ML-r²SCAN+rVV10 gives H25C25NO6 (Pmc21, no. 26) an average electron effective mass of 9.0 m0.

ML-r²SCAN with hybrid band edges predicts that the amorphous Sc0.7Ca0.3O1.35/ML WS2 heterojunction (remark: a learned potential made the glass; this method failed a lab check) has a conduction band offset (Sc0.7Ca0.3O1.35 minus WS2) of 2.95 eV.

ML-r²SCAN gives Mn2ClF3 (P213) a hole effective mass mp* of 7.9 m0.

ML-r²SCAN gives lanthanum vanadate (R3m, no. 160) a total (electronic + ionic) dielectric constant of 15.0.

ML-PBEsol gives PuS6Sc4Th (P-3m1, no. 164) a modulus of rigidity of 54 GPa.

ML-r²SCAN+U gives CeMo2O9Sb (C2/c, no. 15) an average electron effective mass of 3.5 m0.

ML-r²SCAN+rVV10 predicts that As4Ga2Mo (P2/m, no. 10) has an E_f of -0.17 eV per atom.

ML-r²SCAN+rVV10, quasi-harmonic to first order gives LaLiS2 (R-3m, no. 166) a mean linear thermal expansion coefficient at 300 K from r2SCAN of 22.8 ×10⁻⁶ K⁻¹.

ML-r²SCAN gives a neutral O vacancy in LiAg2O3 (Pmmn) (O-rich) a ΔEf of 0.63 eV.

ML-r²SCAN predicts that amorphous Ge94Al6 oxynitride with 31% N (remark: a learned potential made the glass) has a formation energy E_f of -1.62 eV per atom.

an ML model of the study of adsorption in HSE06 (starting from r²SCAN+rVV10's structures) predicts that the (110) surface of AuGe4P3 (P-43m) has a HSE06 ΔE_ads(H) of -0.40 eV.

ML-HSE06 with spin–orbit coupling predicts that the InP/Hg0.5Zn0.5S0.3125Se0.6875 interface, pseudomorphic on InP(001) (remark: this method failed a lab check) has a band offset VBM(InP) − VBM(Hg0.5Zn0.5S0.3125Se0.6875) of 0.10 eV.